ML-r2SCAN+rVV10 predicts that Sr₅Cd₂As₄O₂ in C2/m has a ΔH_f of -1.65 eV per atom.
ML-r2SCAN+rVV10 gives BaLa₂Sn₂Se in P4₂/mmc a ΔH_f of -1.34 eV per atom.